Surrogate-model predictions for materials that may not exist:

When WN on SiGe(110) is calculated with ML-r2SCAN with HSE06 band edges (remark: this method failed a lab check), the Schottky barrier to the conduction band is 0.55 eV.